Every entry in this file is a machine-learned estimate of what the listed functional would return, not a calculated or measured result. Some random noise has been added.

The estimated DFT-HSE06 data give the pairing energy (neutral defects, positive = bound) for a nearest-neighbor As_O–Cl_O pair in θ-aluminum oxide as about 2.2 eV.
The entry for the Cu(In)-Te(O) associate in bixbyite indium sesquioxide (Ia-3) records the estimated DFT-HSE06 binding energy E_b for neutral pair from neutral constituents (energy cost of separating the pair) as 1.79 eV.
Property: binding energy (positive if they attract) (between neutral defects); system: Bi on B's site next to H on N's site in h-BN (P63/mmc); estimated DFT-HSE06 value: about 7.2 eV.
In estimated DFT-HSE06, the binding energy E_b (neutral defects, > 0 is attractive) associated with Li on N's site next to P on O's site in Si2N2O (Cmc21) is 1.68 eV.
What does estimated DFT-HSE06 give for the binding energy (positive if they attract) (between neutral defects) of the calcium-vacancy pair (Ca_Ge–Vac_O) in rutile germanium dioxide (#136)? 4.96 eV.
The estimated DFT-HSE06 functional places the pair binding energy (positive means attraction) for neutral defects for the Cl_As–Zrᵢ complex in cubic BAs (F4̄3m) at 2.5 eV.
The table lists the estimated DFT-HSE06 E_bind for neutral defects (positive = bound) for Hf on Cu's site next to interstitial Ag in Cu2O (Pn-3m) as about 2.3 eV.
For the Mo–Nb complex (Mo_i–Nb_i) in InP, the estimated DFT-HSE06 association energy (positive means attraction) for neutral defects is about 2.25 eV.
With exchange and correlation described by estimated DFT-HSE06, the binding energy (positive if they attract) (between neutral defects) for a pair made of interstitial Zr and Te replacing C in zinc-blende SiC is -0.39 eV.
Question: For an interstitial W atom complexed with a H-on-N substitution in BN (F-43m), what is the binding energy (positive if they attract) (between neutral defects) in estimated DFT-HSE06? Answer: 6.76 eV.
The estimated DFT-HSE06 result for the binding energy (positive if they attract) (between neutral defects) of Na replacing B paired with interstitial S in cubic boron monoarsenide is 2.8 eV.
The short answer is that the estimated DFT-HSE06 pairwise binding energy for substitutional P on the Se site in the first coordination shell of the Te_Se substitutional defect in ML MoSe<sub>2</sub> (remark: all defects neutral) is 0.67 eV.
Estimated DFT-HSE06 | substitutional Ag on the W site and La on the W sublattice on neighbouring sites in ML WSe<sub>2</sub> | binding energy (separated minus paired, all defects neutral) | 1.10 eV
We report the estimated DFT-HSE06 association energy (neutral pair from neutral constituents, > 0 is attractive) for the copper-vacancy pair ($\mathrm{Cu_{i}}$–$\mathrm{V_{O}}$) in cubic yttria as 2.8 eV.
With estimated DFT-HSE06, the binding energy (positive if they attract) (between neutral defects) for the Ca_Zr-S_O associate in ZrSiO4 (No. 141) is about 1.1 eV.
Using estimated DFT-HSE06, we find that the binding energy (neutral defects, positive if bound) for a close oxygen Frenkel pair in C-type scandium(III) oxide is about 8.07 eV.
For the (Sb_O + Sb_Al) complex in θ-aluminium oxide (C2/m), we find the estimated DFT-HSE06 pair binding energy (neutral defects, isolated defects minus complex) to be 4.01 eV.
For the (C(i)–Mn(i)) defect complex in cubic Y2O3 (Ia-3), the binding energy (positive if they attract) (between neutral defects) expected from estimated DFT-HSE06 is 4.9 eV.
